Surrogate-model predictions

- AlB2-type YSi2(10-10)/fluorite ThO2(110) stack: ML-r2SCAN+rVV10 (remark: this method failed a lab check: work of separation) W_sep 0.7 J m⁻²
- cubic HfRu(110)/trigonal BaMg2As2(10-11) stack: ML-r2SCAN+rVV10 (remark: this method failed a lab check: work of separation) W_sep 1.4 J m⁻²
- Cu3Au(111)/ZnO(10−10): ML-r2SCAN+rVV10 (remark: this method failed a lab check: a work of adhesion's change between two substrates) W_sep 1.5 J m⁻²
- hexagonal PtSn(10-10)/tetragonal BaWO4(001) stack: ML-r2SCAN+rVV10 (remark: this method failed a lab check: work of separation) W_sep 0.5 J m⁻²
- I41md TaAs(103) on I4/mmm WSi2(101): ML-r2SCAN+rVV10 W_sep 2.1 J m⁻²
- hexagonal WC(11-20)/orthorhombic Sr2Ge(100) stack: ML-r2SCAN+rVV10 (remark: this method failed a lab check: work of separation) W_sep 2 J m⁻²
- Os(0001) on Bi2O3(−101) (bismite structure): ML-r2SCAN+rVV10 (remark: this method failed a lab check: a work of adhesion's change between two substrates) W_sep 1.6 J m⁻²
- α-Pt2Si(101)/rhombohedral Ag3AsSe3(11-20) stack: ML-r2SCAN+rVV10 (remark: this method failed a lab check: work of separation) W_sep 1.4 J m⁻²
- trigonal ZrSe2(0001)/rhombohedral Bi2Te3(0001) stack: ML-r2SCAN+rVV10 W_sep 0.2 J m⁻²
- hexagonal Hf(0001)/hexagonal Sr(0001) stack: ML-r2SCAN+rVV10 W_sep 1.8 J m⁻²
- rock-salt InTe(111)/hexagonal AlB2(0001) stack: ML-r2SCAN+rVV10 W_sep 1.2 J m⁻²
- rock-salt LiH(100)/rhombohedral InSe(0001) stack: ML-r2SCAN+rVV10 W_sep 0.3 J m⁻²
- F-43m GaSb(111)A on Pnma ThSe2(001): ML-r2SCAN+rVV10 W_sep 0.9 J m⁻²
- Al3Sc(111) on CoSi(110) (FeSi structure): ML-r2SCAN+rVV10 (remark: this method has passed no lab check, and failed one on pairs that react) W_sep 2.6 J m⁻²
- Fm-3m Ni(110) on Pna21 BiInO3(010): ML-r2SCAN+rVV10 (remark: this method failed a lab check: work of separation) W_sep 2.2 J m⁻²
- P6/mmm ThIr5(10-10) on Pnma Ni2Si(100): ML-r2SCAN+rVV10 W_sep 4 J m⁻²
- tetragonal Y2BiO2(103)/tetragonal FeNi(001) stack: ML-r2SCAN+rVV10 W_sep 2 J m⁻²
- tetragonal CuAl2(110)/tetragonal MoO2(100) stack: ML-r2SCAN+rVV10 W_sep 2.4 J m⁻²
- MoSi2-type TaNi2(001)/tetragonal Y2BiO2(103) stack: ML-r2SCAN+rVV10 W_sep 2.4 J m⁻²
- hexagonal MgB2(10-10)/tetragonal V8N(100) stack: ML-r2SCAN+rVV10 W_sep 6.2 J m⁻²
- Pm-3m HoRh(111) on Cmcm HfTe5(010): ML-r2SCAN+rVV10 W_sep 1.9 J m⁻²
- trigonal BaMg2As2(0001)/tetragonal LaOF(100) stack: ML-r2SCAN+rVV10 W_sep 1.3 J m⁻²
- fluorite-type NiSi2(110)/monoclinic Bi2O3(10-1) stack: ML-r2SCAN+rVV10 (remark: this method failed a lab check: work of separation) W_sep 0.6 J m⁻²
- WC-type MoP(10-11)/cubic CuCl(110) stack: ML-r2SCAN+rVV10 (remark: this method failed a lab check: work of separation) W_sep 1.4 J m⁻²
- Cr(110)/RhSi(001): ML-r2SCAN+rVV10 (remark: this method has passed no lab check, and failed one on pairs that react) W_sep 3.8 J m⁻²
- P-31c Ti3O(0001) on Fm-3m HgF2(111): ML-r2SCAN+rVV10 (remark: this method failed a lab check: work of separation) W_sep 6.4 J m⁻²
- tetragonal Hf3Si2(100)/bcc Li(100) stack: ML-r2SCAN+rVV10 W_sep 2.1 J m⁻²
- bcc Ta(100)/cubic V3Sb(100) stack: ML-r2SCAN+rVV10 W_sep 4.4 J m⁻²
- P63mc ZnS(0001)A on P-3m1 MgBr2(0001): ML-r2SCAN+rVV10 W_sep 0.1 J m⁻²
- cubic TbHg(100)/orthorhombic ScAlN2(010) [wurtzite (10-10)] stack: ML-r2SCAN+rVV10 (remark: this method failed a lab check: work of separation) W_sep 2.3 J m⁻²
- B2 VTc(111)/rhombohedral NaRhO2(10-14) stack: ML-r2SCAN+rVV10 (remark: this method failed a lab check: work of separation) W_sep 2.9 J m⁻²
- cubic FeRh(110)/hexagonal MoC(10-10) stack: ML-r2SCAN+rVV10 W_sep 4.5 J m⁻²